ML estimates for real and hypothetical materials (not calculations).

When Co<sub>6</sub>CuSb<sub>3</sub>Ti<sub>7</sub>Y<sub>2</sub> in No. 25 is calculated with ML-r²SCAN, the L* value is 77.7.